In place of calculations or measurements, all entries below give a machine-learned model's estimate of what the named method would yield. Some random noise has been added.

Within the ML-predicted r2SCAN+rVV10 approximation, the impurity-modified work of separation for the interface between Tl(0001) and PtCoO2(11-20) (delafossite structure) containing H at 13.9 atoms per nm² (remark: this method has passed no lab check, and failed one on pairs that react) takes the value about 1.01 J/m².
The entry for an overlayer of Ru(0001) on TiSi2(010) (C54 structure) with N at an areal density of 8.6 nm^-2 at the buried interface (remark: not checked against measurements) records the ML-predicted r2SCAN work of separation (relaxed separated slabs minus the joined interface, per unit area, with the impurity on its preferred side) as 2.8 J/m2.
Within ML-predicted r2SCAN+rVV10, the relaxed separation work (lower of the values for leaving the impurity on the film or on the substrate) for MoB2(01-12) (rhombohedral MoB2 structure) coated with Ir(111), with a sheet density of 4.6e14 N atoms per cm² at the boundary (remark: this method has passed no lab check, and failed one on pairs that react) comes to 2.9 J/m2.
Next is an interface holding F at a coverage of 0.45 ML between Ir(111) and RuB2(110) (ruthenium diboride structure) (remark: this method has passed no lab check, and failed one on pairs that react), where ML-predicted r2SCAN+rVV10 puts the separation energy per unit area (after relaxation, impurity kept on the side that minimizes the energy) at about 0.3 J/m2.
The ML-predicted r2SCAN prediction for the interfacial work of separation of Pt(001) deposited over H at a dose of 7.5e14 cm^-2 on Fe2P-type Pd2Si(11-21) (remark: not checked against measurements) is about 2.4 J/m2.
Result for an interface holding a sheet density of 5.4e14 B atoms per cm² between Os(0001) and TaN(10-11) (ε-TaN structure) (remark: not checked against measurements), ML-predicted r2SCAN level, relaxed interfacial work of separation: 3.1 J/m².
The ML-predicted r2SCAN+rVV10 data give the relaxed separation energy per unit area for Pb(111) on V-ended V2AlC(0001) (211 MAX structure) with 1.3e15 F atoms per square centimetre between them (remark: this method has passed no lab check, and failed one on pairs that react) as about 0.43 J/m2.
Method: ML-predicted r2SCAN; property: relaxed work of adhesion; structure: Co(0001)/HfO2(001) (tetragonal zirconia structure) with Cl at 3.1 atoms per nm² between film and substrate (remark: not checked against measurements); value: about 0.1 J/m2.
ML-predicted r2SCAN puts the interfacial work of separation (both surfaces relaxed, impurity retained by the one that binds it more strongly) for the W(110)/LaScO3(100) (orthorhombic perovskite structure) boundary decorated with N at a coverage of 0.75 ML (remark: not checked against measurements) at 1.3 J/m².
The ML-predicted r2SCAN+rVV10 value of the relaxed separation work (lower of the values for leaving the impurity on the film or on the substrate) for the Mo(110)/CrB-type NbB(111) stack with H at a dose of 8.7e14 cm^-2 between the layers (remark: this method has passed no lab check, and failed one on pairs that react) is about 3.69 J/m2.
The relaxed adhesion energy (work per area to split the interface, minimized over which surface keeps the impurity) obtained with ML-predicted r2SCAN+rVV10 for an interface holding 12.5 S atoms per square nanometre between Sb(0001) and TiO2(110) (rutile structure) (remark: this method failed a lab check: a work of adhesion's change between two substrates) is 0.48 J/m².
Property: relaxed separation work; system: W(110)/TaN(10-10) (tungsten carbide structure) with a sheet density of 2.4e14 H atoms per cm² between film and substrate (remark: not checked against measurements); ML-predicted r2SCAN value: 2.3 J/m².
We consider the Cu(001)/TaN-ended ε-Fe2N-type Ta2N(-12-11) boundary decorated with 3.9 Mn atoms per square nanometre (remark: this method has passed no lab check, and failed one on pairs that react), for which the ML-predicted r2SCAN+rVV10 interfacial work of separation is 3.5 J/m².
ML-predicted r2SCAN predicts the work of separation after relaxation for the interface between Cu(111) and MoO2(100) (tugarinovite structure) containing Cl at a coverage of 1/2 ML (remark: not checked against measurements) to be about 0.5 J/m².
ML-predicted r2SCAN puts the work of separation after relaxation for a film of In(101) on caesium chloride-type RuSi(110) with Mn at a coverage of 0.45 ML at the interface (remark: not checked against measurements) at about 2.4 J/m².
Applied to Pb(111) on B-ended VB2(0001) (aluminium diboride structure) with 1.4e15 atoms/cm² of N between them (remark: this method has passed no lab check, and failed one on pairs that react), ML-predicted r2SCAN+rVV10 gives the relaxed separation work as about 0.6 J/m2.
